Q: What does ML-r2SCAN+rVV10 with HSE06 band edges give for Tl(0001) on rhombohedral trifluoride-structured AlF3(01−12)?
A: The ΦBn is 1.30 eV.

Q: What does ML-hybrid DFT (HSE06) give for a vacancy on the Pb sublattice (VPb) in Pb7Mn2Si6O21 (space group R3c) (remark: further charges may be stable)?
A: The trap level Et − Ev (+/0) is 0.57 eV.

Task: estimate the ML-r2SCAN+rVV10 result for ordered GaSb0.8P0.2 (space group I-4) (at 300 K).
Answer: lattice thermal conductivity κ_pure of isotopically pure material 20.8 W/m·K

Q: What does ML-r2SCAN+rVV10 give for hexagonal TiSe(10-10) deposited on cubic CdTe(111)A, fit 2 (remark: this method failed a lab check)?
A: The work of separation is 0.53 J/m^2.

Task: estimate the ML-DFT (r2SCAN) result for Sc3Hf5P8(0001) surface (space group R-3m).
Answer: E_ads(C) from r2SCAN 2.67 eV

Q: What does ML-r2SCAN, quasi-harmonic to first order give for rock-salt beryllia?
A: The r²SCAN orientation-averaged coefficient of linear thermal expansion at room temperature is 7.9 10⁻⁶/K.

Q: What does an ML model of a dielectric-dependent hybrid with spin–orbit coupling give for the β-Al0.75Ga1.25O3/β-Al1.5In0.5O3 interface, pseudomorphic on β-Al0.5Ga1.5O3(010) (remark: this method failed a lab check)?
A: The band offset CBM(β-Al1.5In0.5O3) − CBM(β-Al0.75Ga1.25O3) is -0.04 eV.

Task: estimate the ML-DFT (r2SCAN) result for Er3SiSe2 (space group Immm) (remark: 4f levels left out).
Answer: estimated band gap Eg 0.00 eV